Surrogate-model predictions

P3121 Te(10-10) on Pnma GaO2H(100)
functional: ML-estimated r2SCAN+rVV10
interface separation energy: 0.29 J m-2

CuGaSe2(110) covered by KO(010)
functional: ML-estimated r2SCAN+rVV10
interface separation energy: 0.42 J m-2

Na2Se(110) covered by YGe(111)
functional: ML-estimated r2SCAN+rVV10
remark: this method failed a lab check: work of separation
interface separation energy: 0.93 J m-2

R-3m Ti5Al2C3(0001) on P63/mmc K3P(10-10)
functional: ML-estimated r2SCAN+rVV10
remark: this method failed a lab check: work of separation
interface separation energy: 0.59 J m-2

LaSe(100) covered by TiW(100) [bcc (100)]
functional: ML-estimated r2SCAN+rVV10
interface separation energy: 1.78 J m-2

Al-terminated 211 MAX-type Ti2AlN(0001)/Mg(0001) interface
functional: ML-estimated r2SCAN+rVV10
remark: this method has passed no lab check, and failed one on pairs that react
work of interfacial separation per unit area: 1.55 J m-2

I4/mcm Nb5Si3(101) on P63/mmc Ti(0001)
functional: ML-estimated r2SCAN+rVV10
interface separation energy: 4.52 J m-2

monoclinic Al2O3(100) covered by Xe(110)
functional: ML-estimated r2SCAN+rVV10
interface separation energy: 0.15 J m-2